Approximate values: calculated results with some random noise added.

Within approximate r2SCAN+rVV10 with HSE06 band edges, the valence-band edge of PtS2 above that of Mo0.5W0.5Se2 for MoxW1−xSe2 (x = 0.5)/PtS2 bilayer (remark: this method failed a lab check: barrier for holes) comes to -1.1 eV.
Here the valence-band edge of TeO2 above that of In2Se3-tet for In2Se3-tet on TeO2 (remark: this method failed a lab check: barrier for holes) is given by approximate r2SCAN+rVV10 with HSE06 band edges as -1.04 eV.
The valence-band edge of GeBi2Te4 above that of In2Se3-oct obtained with approximate r2SCAN+rVV10 with HSE06 band edges for In2Se3-oct/GeBi2Te4 bilayer (remark: unreliable, as it has next to no gap; this method failed a lab check: barrier for holes) is 1.38 eV.
The approximate r2SCAN+rVV10 with HSE06 band edges data give the valence-band edge of Mo0.75W0.25Se2 above that of PtTe2 for PtTe2 on Mo0.75W0.25Se2 (remark: this method failed a lab check: barrier for holes) as -0.98 eV.
System: LaOCl on PbBi2Te4 (remark: this method failed a lab check: barrier for holes); functional: approximate r2SCAN+rVV10 with HSE06 band edges; valence-band edge of PbBi2Te4 above that of LaOCl: 2.41 eV.
For GaGeTe/SnS bilayer (remark: this method failed a lab check: barrier for holes), the valence-band edge of SnS above that of GaGeTe expected from approximate r2SCAN+rVV10 with HSE06 band edges is about 0.27 eV.
When WTe2/MoTe2 bilayer (remark: this method failed a lab check: barrier for holes) is treated with approximate r2SCAN+rVV10 with HSE06 band edges, the valence-band edge of MoTe2 above that of WTe2 is about 0.13 eV.
For PtTeSe on WSi2N4 (remark: this method failed a lab check: barrier for holes), the approximate r2SCAN+rVV10 with HSE06 band edges valence-band edge of WSi2N4 above that of PtTeSe is -0.47 eV.
For the valence-band edge of HfSe2 above that of Mo0.75W0.25Te2 of MoxW1−xTe2 (x = 0.75)/HfSe2 bilayer (remark: this method failed a lab check: barrier for holes), approximate r2SCAN+rVV10 with HSE06 band edges yields -0.59 eV.
For CdI2/Bi2Te2S bilayer (remark: this method failed a lab check: barrier for holes), the approximate r2SCAN+rVV10 with HSE06 band edges valence-band edge of Bi2Te2S above that of CdI2 is about 0.72 eV.
[approximate r2SCAN+rVV10 with HSE06 band edges] The valence-band edge of WSe2 above that of ZnPS3 for ZnPS3/WSe2 bilayer (remark: this method failed a lab check: barrier for holes) is 1.39 eV.
Using approximate r2SCAN+rVV10 with HSE06 band edges, we find that the valence-band edge of WS2 above that of MoTeSe for MoTeSe/WS2 bilayer (remark: this method failed a lab check: barrier for holes) is 0.10 eV.
In the approximate r2SCAN+rVV10 with HSE06 band edges description of ZrSSe/PdSe2 bilayer (remark: this method failed a lab check: barrier for holes), the valence-band edge of PdSe2 above that of ZrSSe is -0.14 eV.
We report the approximate r2SCAN+rVV10 with HSE06 band edges valence-band edge of PdSe2 above that of CH for CH/PdSe2 bilayer (remark: this method failed a lab check: barrier for holes) as -0.3 eV.
